Machine-learning estimates, not calculations

Task: estimate the ML-estimated r²SCAN+rVV10 result for a bct In(110)/orthorhombic Li2PdO2(001) junction (remark: this method failed a lab check: work of separation).
Answer: work of separation 0.48 J/m²